ML estimates for possibly hypothetical materials (not calculations).

formula & symmetry & method & remark & result \\
\hline
Y3CuB & Imma & ML-TASK & - & estimated band gap 0.00 eV \\
Zn0.625Mg0.375S0.125Te0.875/InxAl1−xP (x = 0.875) heterojunction, pseudomorphic on InP(001) & - & ML-HSE06 + spin-orbit coupling & this method failed a lab check & VBM of Zn0.625Mg0.375S0.125Te0.875 relative to In0.875Al0.125P 0.30 eV \\